Surrogate-model predictions

At the ML-predicted HSE06 level, one Sb atom in place of a host Si atom paired with Ti on the Si sublattice at nearest-neighbour distance in 4H-SiC shows a neutral binding energy of 0.61 eV.
According to estimated HSE06, the I_N-Mo_Al pair in 2H-AlN (remark: shallow levels aren't counted) has an energy of the -1/-2 transition above the valence band top of 5.51 eV.
At the ML-HSE06 level, a C_i interstitial paired with a Ni_i interstitial in silicon shows a binding energy of the pair in charge state -1 of 0.92 eV.
At the estimated HSE06 level, the La_Ga-Zn_Ga pair in wurtzite GaN (remark: shallow levels aren't counted) shows a +1/0 ionization level above the VBM of 0.1 eV.
At the ML-estimated HSE06 level, As on O's site next to La on In's site in InGaZnO4 [P2/m] (an ordered alloy) (remark: shallow levels aren't counted) shows an energy of the +3/+2 transition above the valence band top of 1.26 eV.
At the ML-predicted HSE06 level, Lu substituting for Zr and Al at a site normally held by Zr on neighbouring sites in monoclinic ZrO2 shows a defect-pair binding energy for Al_Zr(-1) + Lu_Zr(-1) → Al_Zr–Lu_Zr(-2) of 0.01 eV.
At the surrogate HSE06 level, a nearest-neighbor pair of Sn replacing a Zn atom and a Sb_Zn substitution in zincite (ZnO) (remark: shallow levels aren't counted) shows a transition level for +2/+1 relative to the VBM of 2.11 eV.
At the ML-predicted r2SCAN level, substitutional P on the Rh sublattice diffusing with a Rh vacancy in fcc Rh shows a long-range migration barrier of 1.25 eV.
According to surrogate HSE06, Sn on Si's site next to a vacancy of Si in α-quartz SiO2 has a binding energy (positive if they attract) (Sn_Si(0) + v_Si(-4) → Sn_Si–v_Si(-4)) of 1.31 eV.
According to ML-estimated HSE06, vanadium in an interstitial position next to substitutional O in C [Fd-3m] (remark: shallow levels aren't counted) has a (0/-) thermodynamic transition level above the valence band edge of 3.86 eV.
At the ML-predicted r2SCAN level, Al migration by the vacancy mechanism in Ru [P63/mmc] (hcp, on Ru's site, paired with a vacancy of Ru) shows a kinetic barrier to long-range diffusion of 2.1 eV.
According to estimated HSE06, B on Hf's site next to interstitial Mn in polar orthorhombic HfO2 has a binding energy, neutral complex from neutral partners of 4.46 eV.
At the estimated r2SCAN level, Pt_i, q = +2 in litharge-type SnO shows an energy barrier for diffusion (excluding formation) of 1.03 eV.
At the estimated HSE06 level, the C_As-Cd_B complex in zinc-blende BAs (remark: shallow levels aren't counted) shows a 0/-1 thermodynamic level (from VBM) of 0.48 eV.
At the estimated HSE06 level, substitutional tellurium on the sulfur sublattice beside a lithium atom occupying a zinc site in zinc-blende ZnS [F-43m] (remark: shallow levels aren't counted) shows a +1/0 charge-state transition energy above the VBM of 0.67 eV.
At the estimated r2SCAN level, interstitial Y atoms in charge state +3 in orthorhombic Si2N2O shows a hopping barrier for long-range diffusion of 1.31 eV.
According to ML-estimated HSE06, interstitial Be next to interstitial N in hafnon, HfSiO4 has a fixed-charge binding energy (q = +3) of -0.42 eV.
According to estimated HSE06, Ag on Zn's site next to Mo on Zn's site in zinc-blende ZnSe [F-43m] (remark: shallow levels aren't counted) has a +1/0 level relative to the VBM of 0.95 eV.
According to ML-predicted HSE06, Si on the Mo site beside substitutional Ge on the Mo sublattice in 2H-MoS2 [P63/mmc] has a binding energy (positive if they attract) (Ge_Mo(-1) + Si_Mo(0) → Ge_Mo–Si_Mo(-1)) of 0.35 eV.
At the ML-HSE06 level, N on the O sublattice immediately neighbouring Na on the Sr sublattice in tetragonal SrTiO3 [I4/mcm] (remark: shallow levels aren't counted) shows a ε(+1/-2) referenced to the valence band edge of 1.71 eV.
According to ML-HSE06, the Te_Zn-Ti_Zn pair in ZnTe [F-43m] has a complex binding energy, Te_Zn(0) + Ti_Zn(0) → Te_Zn–Ti_Zn(0) of 0.31 eV.
According to ML-predicted HSE06, Sn occupying one In site immediately neighbouring Ge occupying one Ga site in In0.5Ga0.5As, with In and Ga in alternate (001) planes (the real alloy is mostly random) has a neutral-state association energy of -0.28 eV.
At the ML-r2SCAN level, the As_O–V_O complex with charge +3 in La2O3 (hexagonal) shows a migration enthalpy of 1.69 eV.
According to ML-HSE06, the Na_i defect immediately neighbouring the P-on-O substitution in θ-Al2O3 (remark: shallow levels aren't counted) has a position of the +5/+4 level above the VBM of 0.07 eV.
At the ML-HSE06 level, B substituting for Y paired with interstitial F in bixbyite Y2O3 shows a binding energy (positive if they attract) (B_Y(0) + F_i(-1) → B_Y–F_i(-1)) of 0.5 eV.
According to ML-predicted HSE06, a complex of substitutional C on the Si sublattice and substitutional O on the Si sublattice in zinc-blende SiGe [F-43m] (an ordered alloy) (remark: shallow levels aren't counted) has a E_C − ε(+1/0) of 0.7 eV.
According to ML-estimated HSE06, the first-neighbour pair formed by the Se-on-O substitution and the La-on-Ga substitution in β-Ga2O3 (remark: shallow levels aren't counted) has a E_C − ε(+4/+2) of 3.38 eV.
At the ML-HSE06 level, a Na_i interstitial beside Ga in place of one Ge atom in rutile GeO2 shows a neutral-state association energy of 4.04 eV.
At the ML-estimated HSE06 level, a Li interstitial beside Nb at a Cd site in sphalerite-type CdTe shows a binding energy (positive if they attract) (Nb_Cd(0) + Li_i(+1) → Nb_Cd–Li_i(+1)) of 0.09 eV.
According to ML-predicted HSE06, the nearest-neighbour configuration of La occupying one W site and an interstitial N atom in 2H-WS2 [P63/mmc] (remark: shallow levels aren't counted) has an energy of the 0/-1 transition above the valence band top of 0.7 eV.
According to ML-predicted HSE06, the Ga_O substitutional defect directly beside one Ca atom in place of a host Ti atom in anatase (TiO2) (remark: shallow levels aren't counted) has a ε(-2/-3) − E_V of 3.36 eV.
According to ML-HSE06, vacancy-assisted As on P sites (with V_P) with charge -3 in GaP [F-43m] (zinc-blende) has a migration barrier of 2.98 eV.